Estimates, from a fitted model

For each compound: ML-estimated thermal conductivity k [W/(m K)]; ML-estimated atomic volume [Å³]; ML-estimated Debye temperature [K]; ML-estimated melting point [K]
AgErPO4F [#12] | 1.34 12.49 331 1300
Cu3NbS3.91Se0.09 | 3.77 20.4 289 1400
Y2Te3 | 1.69 33.5 207 1800
Rb3InSb2 [#61] | 0.79 41.5 138 870
AlFe2Pt | 27.3 13.18 321 1700
B4Pd4Sc | 17.1 11.53 377 1700
Li2Be5Sn3Sb5P3 | 3.68 20.6 313 1000
LiZn4Si12 | 9.2 18.23 482 1100
MnFeO3 | 6.5 10.22 532 1700
Zr1.12Sb0.9Ir0.9506Rh0.0294 | 7.4 20.3 291 2100
Lu2Fe4Sb3Rh | 6.1 17.80 243 1400
Ta0.828Nb0.092As | 7.1 17.35 381 2200
Cu3NbTe3.7Se0.3 | 2.54 25.6 216 1200
Li3SnP7 | 2.93 19.35 395 980
NbRb3Se4 [#62] | 0.76 35.8 137 1100
Rb4PbCl6 | 0.473 33.9 147 840